Estimates, from a fitted model

For each compound: ML-estimated bandgap [electronvolts]; ML-estimated formation enthalpy [eV atom⁻¹]; ML-estimated Debye temperature [K]; ML-estimated Young's modulus [GPa]; ML-estimated melting point T_m [K]
SnCu8S6 (Pmn2_1, no. 31) | 1.22, -0.31, 280, 69, 1200
NdO4Sb | 3.99, -2.7, 420, 161, 2000
CuPd3O6 | 0.71, -0.56, 340, 116, 1200
As1.84P0.16Te2Se | 0.85, -0.07, 190, 49.2, 670
CdLiAs | 0.60, -0.55, 300, 81, 1200
Hg0.7Ca0.3WO4 | 3.65, -2.0, 260, 80, 1200
Cd0.5Ca1.5NF (Fm-3m, no. 225) | 2.75, -2.0, 440, 126, 1700
BaSiAg2Se4 | 1.79, -0.9, 180, 41.1, 1200
Cu0.47Ag0.03GePb1.75S4 | 1.56, -0.49, 200, 47.2, 1000
BeCs2Cl4 | 7.63, -2.2, 150, 16.2, 740
BaAl2O7P2 | 6.45, -3.1, 390, 72, 1600
AgMgTmSe3 | 2.14, -1.4, 220, 64, 1400
KTaH3NO3 | 3.99, -1.6, 290, 47.9, 880
P2Pt3S8 | 2.09, -0.38, 180, 30.9, 920
MgAs | 1.08, -0.59, 320, 76, 1300
Ga0.4Al0.6P2I9 | 2.11, -0.32, 110, 12.9, 430
CdZn4SeTe1.2S2.8 | 2.36, -0.8, 260, 71, 1500
Tb2Yb2PtS2O5 | 1.84, -2.9, 320, 141, 2000
Ca7B4Se9.75S3.25 | 2.66, -1.4, 240, 45.2, 1100
SnBaS1.5O0.5 | 2.26, -1.7, 200, 47.8, 1200
Zn0.9Mn0.1Te | 2.29, -0.57, 210, 56, 1300
K1.4Cs0.6S | 3.05, -1.3, 190, 22.8, 1100
FeSm6Br3O9 | 2.53, -3.3, 310, 103, 1900
BiOBr0.91I0.09 (P4/nmm, no. 129) | 2.32, -1.2, 160, 55, 880